# Neural-network predictions for materials that may not exist (not simulated directly)

Ta14NbRh (space group Cmmm), (010) surface by ML-r²SCAN → work function 4.75 eV
(01-18) ZrNb2W9 surface (space group No. 166) by ML-r²SCAN → work function 4.21 eV
MgZr3N4 (space group I4/mmm), (100) surface by ML-r2SCAN+rVV10 → work function 2.15 eV
(0001) K5Au10Si16 surface (space group No. 176) by ML-r²SCAN → work function 3.39 eV
(211) Ti2Ni2In surface (space group No. 127) by ML-r²SCAN → work function 4.13 eV
(001) RbPd3Ga2 surface (space group No. 62) by ML-r²SCAN → work function 2.70 eV
(110) Mg32C15As surface (space group No. 229) by ML-r²SCAN → work function 3.30 eV
(010) GaFeCo12Mo2 surface (space group No. 35) by ML-r²SCAN → work function 4.63 eV